Machine-learning estimates for real and hypothetical materials

ML-r²SCAN+rVV10 predicts that the (110) surface of ZnGaAlSe4 (P4/nbm, No. 125) (from the bulk band edges) has an electron affinity of 4.25 eV. ML-HSE06 predicts that the (001) surface of C3A (I4/mmm, No. 139) (from the bulk band edges) has an electron affinity of 0.84 eV. ML-HSE06 predicts that the (10-1) surface of Sm3In3GeS6O4 (C2, No. 5) (from the bulk band edges) (remark: 4f levels left out) has an electron affinity of 3.14 eV. ML-r²SCAN+U gives the (112) surface of Fe4O3(PO4)2 (P-1, No. 2) (from the bulk band edges) an electron affinity of 5.40 eV. ML-HSE06 gives the (111) surface of Rb2Al12H12 (Fm-3, No. 202) (from the bulk band edges) an electron affinity of 1.54 eV. ML-r2SCAN gives the (31-1) surface of CaCdO2 (C2/m, No. 12) (from the bulk band edges) an electron affinity of 2.71 eV. ML-r2SCAN predicts that the (201) surface of YIn3N4 (Cm, No. 8) (from the bulk band edges) has an electron affinity of 3.82 eV. ML-HSE06 predicts that the (0001) surface of LiNbO3-type magnesium metastannate (from the bulk band edges) has an electron affinity of 3.27 eV.